Rough figures, taken from calculations and perturbed at random

According to approximate HSE06, a defect pair of a substitutional P impurity at the Ge site and a substitutional P impurity at the Ge site in zinc-blende SiGe in F-43m (alloy in an ordered configuration) (remark: P_Ge–P_Ge can rearrange into a lower defect) has a (2+/+) double donor level below the conduction band of 0.34 eV.
According to approximate HSE06, a defect pair of a substitutional F impurity at the O site and a substitutional Zr impurity at the Hf site in monoclinic hafnium oxide has a (+/0) donor level above the valence band of 5.47 eV.
At the approximate HSE06 level, diffusion of interstitial In in 4H-silicon carbide in P63mc (+1 charge state) shows an Em in the (0 0 1) plane of 3.17 eV.
At the approximate HSE06 level, a defect pair of a substitutional C impurity at the N site and a substitutional Ga impurity at the Al site in aluminum nitride (remark: C_N–Ga_Al(+5) may not be converged; C_N(+5) may not be converged) shows an association energy for Fermi level at the valence band maximum (> 0 is attractive) of 0.66 eV.